Predictions of a model fitted to DFT.

Calculations on Y<sub>4</sub>Li<sub>2</sub>In (space group R-3m) with ML-r2SCAN+rVV10 yield an ε<sub>2</sub>^inter(1 eV) of 30.1.
With ML-r2SCAN meta-GGA, we obtain for ScGePdCu (space group Amm2) an ε<sub>2</sub>^inter(1 eV) of 24.1.
Calculations on TmMg<sub>3</sub>Au<sub>2</sub> (space group Pmc2<sub>1</sub>) with ML-r2SCAN meta-GGA yield an ε<sub>2</sub>^inter(1 eV) of 43.9.
With ML-r2SCAN meta-GGA, we obtain for Hf<sub>4</sub>Au<sub>3</sub>Al (space group Pmm2) an ε<sub>2</sub>^inter(1 eV) of 34.6.
With ML-r2SCAN meta-GGA, we obtain for Mg<sub>2</sub>Ga<sub>5</sub> (space group I4/mmm) an ε<sub>2</sub>^inter(1 eV) of 28.8.
Calculations on Y2AgZn3Ge4 (space group Pm) with ML-r2SCAN meta-GGA yield an ε<sub>2</sub>^inter(1 eV) of 31.3.
Calculations on HfGa<sub>2</sub>Al (space group I4/mmm) with ML-r2SCAN meta-GGA yield an ε<sub>2</sub>^inter(1 eV) of 18.2.
Calculations on YIn9Sb3As6 (space group P6/mmm) with ML-r2SCAN meta-GGA yield an ε<sub>2</sub>^inter(1 eV) of 14.9.
With ML-r2SCAN meta-GGA, we obtain for padmaite (BiPdSe) an ε<sub>2</sub>^inter(1 eV) of 26.8.
With ML-r2SCAN meta-GGA, we obtain for LaCu<sub>6</sub>In<sub>6</sub> (space group Immm) an ε<sub>2</sub>^inter(1 eV) of 34.4.
Calculations on CoNi<sub>2</sub>Au (space group P4/mmm) with ML-r2SCAN meta-GGA yield an ε<sub>2</sub>^inter(1 eV) of 40.4.
With ML-r2SCAN meta-GGA, we obtain for Ti<sub>3</sub>GaN (space group Pm-3m) an ε<sub>2</sub>^inter(1 eV) of 28.4.
With ML-r2SCAN meta-GGA, we obtain for BaAl<sub>2</sub>Ge (space group Pm) an ε<sub>2</sub>^inter(1 eV) of 18.8.
With ML-r2SCAN meta-GGA, we obtain for Zn3Rh2Cu (space group Cmmm) an ε<sub>2</sub>^inter(1 eV) of 32.5.
With ML-r2SCAN meta-GGA, we obtain for Ba3Pt7Sn2 (space group Pc) an ε<sub>2</sub>^inter(1 eV) of 32.9.
Calculations on Rh2ZrGa (space group I4/mmm) with ML-r2SCAN meta-GGA yield an ε<sub>2</sub>^inter(1 eV) of 14.4.